This document contains no calculations or measurements, only machine-learned estimates of what each named method would give. Some random noise has been added.

The entry for the F_Ge–H_i center in zinc-blende Si0.5Ge0.5 (alloy in an ordered configuration) records the estimated DFT-HSE06 binding energy (positive if they attract) (between neutral defects) as 2.1 eV.
The estimated r²SCAN+rVV10 number for the relaxed work of adhesion of Li(110) in contact with wurtzite-structured AlN(11-20) across an interface containing 7.5 F atoms per square nanometre (remark: this method failed its lab check) is about 2.04 J m-2.
Within estimated DFT-HSE06, the E$_{b}$ (energy cost of separating the pair) for neutral pair from neutral constituents for F on O's site next to interstitial Pd in MgO (Fm-3m) comes to 1.6 eV.
For the Rh(111)/cubic perovskite-structured KTaO3(110) interface after the addition of 1.0e15 F atoms per square centimetre (remark: not checked against measurements), estimated DFT-r2SCAN gives the relaxed interfacial work of separation as 1.24 J m-2.
If estimated DFT-HSE06 is used for the ($\mathrm{Sc_{Cu}}$–$\mathrm{Si_{O}}$) defect complex in cuprite (red copper oxide), the resulting E$_{b}$ (neutral pair from neutral constituents, isolated defects minus complex) is 0.50 eV.
For the defect in Si-I made by adding one W atom in an interstitial position to the Be4V complex (remark: all defects neutral), we find the estimated DFT-HSE06 interstitial-to-cluster binding energy to be 2.59 eV.
If estimated DFT-HSE06 is used for a Sb substitutional on O paired with a Cd substitutional on Be in bromellite (beryllia), the resulting E_bind for neutral pair from neutral constituents (energy cost of separating the pair) is about -0.6 eV.
Question: For S on a host lattice site at the junction of CaBi2 and Si(100) (remark: an idealized interface), what is the segregation energy (dopant energy at the best interface site minus that inside the semiconductor) in estimated DFT-r2SCAN? Answer: about -2.80 eV.
Checked the estimated DFT-r2SCAN solute segregation energy (energy with the dopant at its preferred interface site less that with it in the semiconductor) for the Mg_Si substitutional defect at the ErSi/SiGe(100) interface (remark: an idealized interface) and got about -2.2 eV.
For substitutional Sb on the Si site at the boundary between Si(111) and a film of CoSi (remark: an idealized interface), the estimated DFT-r2SCAN best-site segregation energy is -1.1 eV.
Method: estimated DFT-r2SCAN; property: dopant segregation energy (best interface site relative to the semiconductor interior, negative if the interface is preferred); structure: an interstitial Pt atom at an interface site in the Ti (hcp)/SiGe(110) stack (remark: an idealized interface); value: -2.7 eV.
For reference, the estimated r²SCAN+rVV10 relaxed separation work for a film of W(110) on Fe2P-structured Pd2Si(10-11) with 8.2e14 atoms/cm² of O at the interface (remark: this method has passed no lab check, and failed one on pairs that react) is 1.65 J m-2.
Estimated DFT-HSE06 predicts the pairing energy (neutral pair from neutral constituents, energy released on pairing) for a pair made of substitutional antimony on the nitrogen site and substitutional phosphorus on the nitrogen site (Sb_{N}–P_{N}) in wurtzite GaN to be 0.27 eV.
This section concerns a single Sc interstitial at the buried interface of AuSn (relaxed from COD 1510301)-covered Si(100) (remark: an idealized interface), whose segregation energy (minimum dopant energy over interface sites minus its energy within the semiconductor) in estimated DFT-r2SCAN is -2.7 eV.
Result for Si on Ge's site next to interstitial Au in diamond-cubic Ge (Fd-3m), estimated DFT-HSE06 level, association energy for neutral defects (> 0 is attractive): about 0.0 eV.
We consider substitutional P on the Si site at an interface site in the Bi/Si(111) stack (remark: an idealized interface), for which the estimated DFT-r2SCAN solute segregation energy (energy with the dopant at its preferred interface site less that with it in the semiconductor) is about -0.50 eV.
The estimated r²SCAN+rVV10 relaxed separation work for Sn(100) on Al2O3(0001) (corundum type) with C at 0.58 monolayer coverage where the two meet (remark: this method failed a lab check: a work of adhesion's change between two substrates) is 0.6 J m-2.
Estimated DFT-HSE06 predicts the pairing energy (energy released on pairing) for neutral pair from neutral constituents for Li on Ge's site next to interstitial Pt in diamond-cubic Ge (Fd-3m) to be 3.1 eV.
